Machine-learning estimates, not calculations

With ML-predicted HSE, we obtain for a Li substitutional on Hf paired with a Zr substitutional on Hf (LiHf–ZrHf) in monoclinic HfO2 in P2_1/c (remark: shallow levels aren't counted) a transition level below conduction band (-1/-3) of 3.96 eV.